Q: What does ML-r2SCAN+rVV10 with HSE06 band edges give for MgGeP₂(100) on MgTiO₃(011̄2)?
A: The VBO (MgGeP₂ relative to MgTiO₃) is 3.46 eV.